Estimated by a model fitted to DFT

Q: What does estimated HSE06 give for Ag on Mg's site next to Ga on Mg's site in rock-salt MgO?
A: The neutral-state association energy is 4.11 eV.

Q: What does surrogate HSE06 give for a complex of copper at a silicon site and zinc substituting for silicon in silicon?
A: The binding energy for Cu_Si(0) + Zn_Si(0) → Cu_Si–Zn_Si(0) is 1.61 eV.

Task: estimate the ML-HSE06 result for the Ca_W-Mn_W complex in 2H-WS2 (space group P63/mmc).
Answer: defect-pair binding energy for Ca_W(-2) + Mn_W(0) → Ca_W–Mn_W(-2) 0.12 eV

Task: estimate the ML-estimated HSE06 result for Fe on Al's site next to interstitial Na in sapphire (Al2O3).
Answer: Fermi-level-dependent binding energy at the valence band's top -0.76 eV

Q: What does ML-predicted HSE06 give for Pt on the C sublattice and a single Sn atom replacing C on neighbouring sites in diamond (C)?
A: The defect-pair binding energy for Pt_C(+1) + Sn_C(0) → Pt_C–Sn_C(+1) is 1.04 eV.

Task: estimate the ML-predicted HSE06 result for W on the Zr sublattice and Fe substituting for Hf side by side in HfZrO4 (space group Pc) (an ordered alloy).
Answer: binding energy associated with Fe_Hf(-2) + W_Zr(+1) → Fe_Hf–W_Zr(-1) 0.59 eV

Q: What does ML-estimated HSE06 give for a missing Ga atom beside a Ba atom occupying a Ga site in zinc-blende GaAs?
A: The binding energy for all-neutral constituents is 1.68 eV.

Q: What does surrogate HSE06 give for a complex of a Mo atom occupying a Hf site and substitutional Mo on the Hf sublattice in polar orthorhombic HfO2?
A: The pair binding energy at total charge -8 is -1.1 eV.

Task: estimate the ML-HSE06 result for Al on the In sublattice next to Ag substituting for In in InGaZnO4 (space group P2/m) (an ordered alloy).
Answer: binding energy with the Fermi level at the valence band's top 0.23 eV

Task: estimate the surrogate HSE06 result for Si at a site normally held by F as a nearest neighbour of substitutional La on the Ca site in fluorite CaF2.
Answer: pair binding energy (La_Ca(+1) + Si_F(0) → La_Ca–Si_F(+1)) 0.58 eV

Task: estimate the surrogate HSE06 result for one P atom in place of a host N atom next to the Cd-on-Si substitution in β-Si3N4.
Answer: binding energy (positive if they attract) (Fermi level at the valence band's top) 5.11 eV

Task: estimate the surrogate HSE06 result for Al replacing a Zn atom next to a S_O substitution in wurtzite ZnO (space group P63mc).
Answer: pair binding energy for a Fermi level at the valence band's top -0.49 eV

Q: What does ML-estimated HSE06 give for the Ag_Zr-Mg_Zr pair in monoclinic ZrO2?
A: The binding energy of the complex formed via Ag_Zr(-1) + Mg_Zr(-2) → Ag_Zr–Mg_Zr(-3) is 0.34 eV.

Task: estimate the ML-estimated HSE06 result for Hf on Ga's site next to Hf on Ga's site in wurtzite GaN.
Answer: energy lowering upon pairing, Hf_Ga(+1) + Hf_Ga(+1) → Hf_Ga–Hf_Ga(+2) -0.37 eV

Q: What does estimated HSE06 give for substitutional Mg on the Si site directly beside a single Zn atom replacing Si in sinoite (Si2N2O)?
A: The charge-neutral pair binding energy is 1.42 eV.

Task: estimate the ML-estimated HSE06 result for phosphorus in place of one silicon atom paired with substitutional zinc on the silicon sublattice in 4H-SiC.
Answer: defect-pair binding energy for P_Si(+1) + Zn_Si(-2) → P_Si–Zn_Si(-1) 0.99 eV